Estimated by a model fitted to DFT

compound  symmetry  case  method  result
BN  F-43m  Br migration by the vacancy mechanism, zinc-blende, on N's site, paired with a vacancy of N, charge +1  ML-r2SCAN  migration enthalpy 7.47 eV
ZnSe  -  -1 state of Au atom at an interstitial site, zinc-blende  surrogate r2SCAN  activation energy for migration 0.75 eV
ZnTe  F-43m  Zn-site Nb with an adjacent Zn vacancy [-2], zinc-blende  estimated r2SCAN  diffusion barrier 1.51 eV
ZrO2  P42/nmc  migration of interstitial As, tetragonal, charge +3  ML-predicted r2SCAN  migration barrier 1.86 eV
BeO  -  Pt_i(+2), wurtzite  ML-r2SCAN  long-range migration barrier 1.68 eV
SiC  -  Sn(Si) diffusing via V(Si) [+2], 3C  ML-r2SCAN  migration barrier 7.29 eV
CaF2  Fm-3m  +4 state of Si on interstitial sites, fluorite-type  surrogate r2SCAN  migration barrier 2.33 eV
Ge  -  mobile interstitial C in charge state +2, diamond-cubic  ML-r2SCAN  kinetic barrier to long-range diffusion 0.66 eV
β-Ga2O3  -  +1 state of B(i)  estimated HSE06  migration barrier 1.26 eV
GaSb  F-43m  -1 state of B_Ga with a neighbouring V_Ga, zinc-blende  ML-predicted r2SCAN  kinetic barrier to long-range diffusion 2.06 eV
wurtzite ZnO  -  substitutional Si on the Zn sublattice diffusing with a Zn vacancy carrying total charge -2  surrogate HSE06  kinetic barrier to long-range diffusion 2 eV
LaAlO3  -  interstitial Sb atom carrying total charge +5, rhombohedral  ML-r2SCAN  long-range migration barrier 2.83 eV